Values estimated by a neural network for materials that may not exist (not first-principles results).

When RbAlTi3O8 in P63mc is calculated with ML-HSE06 hybrid DFT, the predicted band gap E_g is 4.30 eV.
We ran ML-HSE06 hybrid DFT on AgPdSbSe3 in R-3c and found that its predicted band gap E_g is 0.00 eV.
When GeAs9P3Pd3 in C2/m is calculated with ML-HSE06 hybrid DFT, the predicted band gap E_g is 0.15 eV.
We ran ML-HSE06 hybrid DFT on Fe6I2O7 in P21/c and found that its predicted band gap E_g is 1.59 eV.
When Ba3Sn3HgI13 in C2/m is calculated with ML-GW (G₀W₀@r2SCAN), the predicted band gap E_g is 1.66 eV.
We ran ML-HSE06 hybrid DFT on Sc2AgS4 in Fdd2 and found that its predicted band gap E_g is 0.00 eV.
We ran ML-HSE06 hybrid DFT on Ba3Y3Fe6Mo2O21 in Cc and found that its predicted band gap E_g is 0.90 eV.
When CaIr2P2 in P3221 is calculated with ML-HSE06 hybrid DFT, the predicted band gap E_g is 0.74 eV.